ML-DFT (r2SCAN) predicts that indium phosphide (001) contacted by ScRe2 has an interface energy of -0.1 J m⁻².

ML-DFT (r2SCAN) gives SiGe(110) contacted by Cr3Ge an interface energy of 1.6 J m⁻².

ML-DFT (r2SCAN) gives silicon(110) contacted by Sc5Si3, with segregated B an interface energy of 0.6 J m⁻².

ML-DFT (r2SCAN) predicts that YIn3 on Cd2SeTe(110) has an interface energy of -0.2 J m⁻².

ML-DFT (r2SCAN) gives ZrRu2 on AlSb(110) an interface energy of 0.4 J m⁻².

ML-DFT (r2SCAN) predicts that InAlP2(110) contacted by chromium has an interface energy of 1.3 J m⁻².

ML-DFT (r2SCAN) predicts that silicon(001) contacted by niobium-tin, with segregated Zr has an interface energy of 0.3 J m⁻².

ML-DFT (r2SCAN) predicts that β-Ga2O3(-201) contacted by titanium aluminum carbide 312 has an interface energy of -4.0 J m⁻².

ML-DFT (r2SCAN) predicts that PtSn on InAlAs2(110) has an interface energy of 0.7 J m⁻².

ML-DFT (r2SCAN) predicts that boron arsenide (001) contacted by TaIr3 has an interface energy of 1.6 J m⁻².

ML-DFT (r2SCAN) gives germanium(111) contacted by AuGa2 an interface energy of 0.6 J m⁻².

ML-DFT (r2SCAN) predicts that SiGe(001) contacted by niobium diboride has an interface energy of 1.5 J m⁻².